Al$_3$Ag$_2$La(11-3) surface (C2/m) / ML-RPBE / adsorption energy of CO calculated with the RPBE functional -0.8 eV
MoFe$_2$SbO$_8$ (Cmmm), at T = 300 K / ML-r2SCAN+U / lattice thermal conductivity without isotope scattering 16 W/mK
Li$_2$O (110) (antifluorite structure) covered by TiN (001) / ML-r2SCAN+rVV10 (remark: this method failed a lab check) / ideal work of separation 1.0 J m-2
WNiCoSe$_3$O$_{12}$(110) surface (P4$_2$nm) / ML-r2SCAN / surface energy γ 0.5 J m-2
PtPdNb$_6$ (Pm-3) / ML-r2SCAN / B$_0$ 207 GPa
Pd$_4$Ag$_9$In$_3$Zn$_6$Ca$_2$ (Imm2) / ML-r2SCAN / plasma frequency ω$_p$ 5.0 eV
HfLu$_2$CaSe$_6$(010) surface (Cmcm) / ML-r2SCAN / ionization energy 4.4 eV
amorphous (Bi$_2$O$_3$)$_{0.449}$(PbO)$_{0.551}$ / ML-r2SCAN (remark: a learned potential made the glass) / static dielectric constant 22
strontium thioaluminate (SrAl$_2$S$_4$) (Fddd), iron on the aluminum site, defect formation energy minimized over growth conditions / ML-r2SCAN with HSE06 band edges (remark: further charges may be stable) / defect formation energy at mid-gap 0.3 eV
GaIn$_2$Cu$_3$Se$_6$ (C2), fluorine on the selenium site, defect formation energy minimized over growth conditions / ML-r2SCAN with HSE06 band edges (remark: further charges may be stable) / defect formation energy at mid-gap 1.2 eV
Ge2SiAs2 (R-3m) / ML-vdW-DF3-opt2 / heat of formation 0.0 eV/atom
amorphous (B$_2$O$_3$)$_{0.81}$(Al$_2$O$_3$)$_{0.19}$ / ML-r2SCAN+rVV10 (remark: a learned potential made the glass) / material density 2.0 g/cm3
Al$_6$Zr$_{10}$O (P-31m), neutral oxygen vacancy, O-rich conditions / ML-r2SCAN / energy of formation 6.0 eV
AgLaSr$_2$Se$_4$ (P2/m) / ML-r2SCAN+rVV10 / hole effective mass 0.8 mₑ
amorphous Ti60Ca32Mo8 / ML-r2SCAN (remark: a learned potential made the glass) / energy of formation 0.3 eV/atom
MgSbS$_2$Cl (C2/m) / ML-HSE06 / estimated electronic band gap 2.6 eV